## CdPo in Pnnm
ML-r²SCAN results
remark: without LO-TO splitting
highest zone-center phonon: 143 cm-1